Estimates, from a fitted model

# ML-estimated room-temperature resistivity [μΩ·cm]; ML-estimated volume per atom V₀ [Å³]; ML-estimated enthalpy of formation [eV/atom]; ML-estimated polycrystalline Young's modulus [GPa]
P63/m Na1.8Br0.24Rh5.76S6 = 161 17.28 -0.62 90
ReRu = 12.5 14.05 -0.13 506
Cr2PbC = 79 13.73 0.01 140
SrAgSi3 = 25.9 19.94 -0.26 110